Surrogate-model predictions

ML-HSE06 predicts that a complex of Ti at a C site and Zn at a C site in 4H-SiC [P63mc] has a binding energy (Fermi level at the valence band's top) of 0.55 eV.
ML-HSE06 predicts that O at an Al site paired with a Cl atom at an interstitial site in theta-Al2O3 [C2/m] has a reaction energy gain for O_Al(0) + Cl_i(0) → O_Al–Cl_i(0) of 2.74 eV.